compound & method & remark & Schottky barrier Φ_n [eV] \\
\hline
Au(111) (Fm3̄m) on top of B₆O(011̄2) (R3̄m) & ML-r2SCAN+rVV10 with HSE06 band edges & this method failed a lab check & 1.56 \\
PtCoO₂(011̄2) (R3̄m) on top of LuVO₄(100) (I4₁/amd) & ML-r2SCAN+rVV10 with HSE06 band edges & this method failed a lab check & 0.83 \\
Fd-3m Bi2Ru2O7(111) on P-421m BaTe3(100) & ML-r2SCAN+rVV10 with HSE06 band edges & this method failed a lab check & 0.47 \\
Pm-3m NdHg(110) on P63/mmc AgCoO2(10-10) & ML-r2SCAN+rVV10 with HSE06 band edges & this method failed a lab check; 4f levels left out & 1.01 \\
Ni₃B(010) (Pnma) on top of ZnS(101̄0) (P6₃mc) [4H polytype] & ML-r2SCAN+rVV10 with HSE06 band edges & this method failed a lab check & 1.53 \\
P4/mmm Ba2Nb5O9(001) on F-43m ZnS(100), fit 2 & ML-r2SCAN+rVV10 with HSE06 band edges & this method failed a lab check & 0.59 \\
Gd₂BiO₂(001) (I4/mmm) on top of CuNbO₃(110) (C2/m) & ML-r2SCAN+rVV10 with HSE06 band edges & this method failed a lab check; 4f levels left out & 0.30 \\
Zr(101̄1) (P6₃/mmc) on top of MgSe(100) (Fm3̄m) & ML-r2SCAN+rVV10 with HSE06 band edges & this method failed a lab check & -0.07 \\
Zr₉S₂(001) (I4₁/amd) on top of Ga₂O₃(011̄2) (R3̄c) & ML-r2SCAN+rVV10 with HSE06 band edges & this method failed a lab check & 0.50 \\
Ag₃Sn(001) (Pmmn) on top of Na₂Se(111) (Fm3̄m) & ML-r2SCAN+rVV10 with HSE06 band edges & this method failed a lab check & 1.10 \\
P63/mmc NbSe2(0001) on Fm-3m CaO(100), fit 2 & ML-r2SCAN+rVV10 with HSE06 band edges & this method failed a lab check & 4.47 \\
NbB₂(101̄1) (P6/mmm) on top of Bi₂Te₃(0001) (R3̄m) & ML-r2SCAN+rVV10 with HSE06 band edges & this method failed a lab check & -0.84 \\
CuAl₂(110) (I4/mcm) on top of MgI₂(0001) (P3̄m1) & ML-r2SCAN+rVV10 with HSE06 band edges & this method failed a lab check & 1.45 \\
AuZn(110) (Pm3̄m) on top of CaHBr(001) (P4/nmm) & ML-r2SCAN+rVV10 with HSE06 band edges & this method failed a lab check & 2.03 \\
Pa(101) (I4/mmm) on top of Rb₂S₃(110) (Cmc2₁) & ML-r2SCAN+rVV10 with HSE06 band edges & this method failed a lab check & 1.55 \\
Rh(100) (Fm3̄m) on top of BaWO₄(001) (I4₁/a) & ML-r2SCAN+rVV10 with HSE06 band edges & this method failed a lab check & 2.11 \\
Cr₅B₃(001) (I4/mcm) on top of Ca₂SnO₄(010) (Pbam) & ML-r2SCAN+rVV10 with HSE06 band edges & this method failed a lab check & 0.68 \\
Fm-3m Ca(111) on Fm-3m CdO(100) & ML-r2SCAN+rVV10 with HSE06 band edges & this method failed a lab check & -1.07 \\
P6/mmm YSi2(10-10) on R-3c TeO3(01-12) & ML-r2SCAN+rVV10 with HSE06 band edges & this method failed a lab check & -0.13 \\
Ti₃AlC(100) (Pm3̄m) on top of CaB₂O₄(101) (Pbcn) & ML-r2SCAN+rVV10 with HSE06 band edges & this method failed a lab check & 2.16 \\
V₃Sb(110) (Pm3̄n) on top of SrV₂O₆(001) (Pnma) & ML-r2SCAN+rVV10 with HSE06 band edges & this method failed a lab check & 0.54 \\
Ti₃Se₄(101̄0) (P6₃/m) on top of AlN(101̄0) (P6₃mc) & ML-r2SCAN+rVV10 with HSE06 band edges & this method failed a lab check & 2.46 \\
Fd-3m PrPt2(100) on I23 Bi12GeO20(110) & ML-r2SCAN+rVV10 with HSE06 band edges & this method failed a lab check; 4f levels left out & 0.84 \\
Cr₂AlC(0001) (P6₃/mmc) on top of NaN₃(112̄0) (R3̄m) & ML-r2SCAN+rVV10 with HSE06 band edges & this method failed a lab check & 1.78 \\